Compound	Symmetry	System	Functional	Remark	Result
monoclinic CaAu₉Cu₃	C2/m	-	ML-hybrid DFT (HSE06)	-	predicted E_g 0.00 eV
1L α-In₂Se₃ (octahedral In down) contacted by Mo (110)	-	-	ML-r2SCAN+rVV10 with HSE06 band edges	this method failed a lab check	Schottky barrier height for electrons 0.19 eV
monoclinic Tb₂Te₄O₁₁	C2/c	Tb vacancy hopping, ion charge: 3, path: the easiest	ML-HSE06 on a learned potential's paths	-	migration barrier E_m 2.28 eV
amorphous Sb₂₄Si₁₆Te₆₀	-	-	ML-r2SCAN+D3	a learned potential made the glass	predicted band gap excluding tail states 1.18 eV